Values estimated by a neural network for materials that may not exist

We ran ML-r2SCAN+rVV10 on a neutral I vacancy in Ba2TiI3 [P21/m] (I-rich) and found that its ΔEf is 3.58 eV.
When Mg on In's site in InGa3N4 [P-43m] is calculated with ML-DD-RSH-CAM (remark: further charges may be stable), the (0/1−) CTL above the VBM is 0.39 eV.
When orthorhombic Ca11 Hf4 N16 Nb2 [#57] is calculated with ML-r2SCAN meta-GGA, the isotope-pure κph at T = 300 K, averaged over directions (BTE, r2SCAN) is 3.6 W/mK.
When tetragonal Fe1 O7 Pa1 Sr3 [#107] is calculated with ML-HSE06 hybrid DFT, the optical dielectric constant is 3.88.
We ran ML-r2SCAN0 on Cs2RbAsO4 [Imm2] and found that its predicted E_gap is 6.34 eV.
When the (103) orthorhombic Rh1 Ta1 Zr1 surface [#74] is calculated with ML-r2SCAN meta-GGA, the surface energy is 2.40 J/m^2.
When monoclinic Ge1 Mg4 S6 [#9] is calculated with ML-r2SCAN meta-GGA, the optical dielectric constant is 4.38.
We ran ML-r2SCAN meta-GGA on an amorphous SiO2/HfO2 gate stack with PaO_x dipole layer (remark: a learned potential made the glass; this method failed a lab check; the HfO2 is largely crystalline) and found that its threshold-voltage change (ΔVTH) is -0.213 V.